Neural-network predictions for real and hypothetical materials

| Compound | Space group | System | Functional | Remark | Result |
|---|---|---|---|---|---|
| In0.375Ga0.625As0.5625P0.4375/Al0.4375Ga0.5625As (substrate: AlAs(110)) | - | - | ML-HSE06 + spin-orbit coupling | this method failed a lab check | ΔEc (second layer relative to the first layer) 0.42 eV |
| YSeCl (113) surface | Pmmn | from the bulk band edges | ML-hybrid DFT (HSE06) | - | VBM depth below vacuum 6.65 eV |
| Mg2CdAs2 | P3m1 | temperature: 300 | ML-DFT (r2SCAN) | - | κL (avg., isotopically pure, 300 K, r2SCAN-BTE) 1.20 W/m-K |
| Pd2InTe | P21/c | - | ML-DFT (r2SCAN) | - | bulk elastic modulus 92 GPa |
| LaScO3(100) (orthorhombic perovskite structure) covered by Pb(111) | - | - | ML-r²SCAN+rVV10 | this method failed a lab check | ideal work of separation 0.59 J/m^2 |
| Mg3Zn6IrPt2 | I-4 | - | ML-DFT (r2SCAN) | - | predicted band gap 0.00 eV |
| K5As3O10 | P212121 | neutral O vacancy, O-rich | ML-DFT (r2SCAN) | - | E_f 1.91 eV |
| Y2AgGa2 | C2/m | - | ML-DFT (r2SCAN) | - | formation energy -0.62 eV/atom |
| amorphous Ge15Se77Si8 | - | - | ML-r²SCAN with HSE06's shift | a learned potential made the glass; this method failed a lab check | predicted Tauc gap 1.74 eV |
| In0.4375Al0.5Ga0.0625As/Zn0.5625Mg0.4375S0.625Se0.375 on GaAs(001) | - | - | ML-HSE06 + spin-orbit coupling | this method failed a lab check | ΔEc (second layer relative to the first layer) 0.14 eV |
| NiSb2F12 | P-1 | vacancy-mediated Ni self-diffusion, ion charge: 2, path: the easiest | ML-r²SCAN+rVV10 on a learned potential's paths | - | migration energy 1.78 eV |
| IrSb2 | P21/c | Pt on Sb's site | ML-hybrid DFT (HSE06) | further charges may be stable | ε(+/0) − Ev 0.17 eV |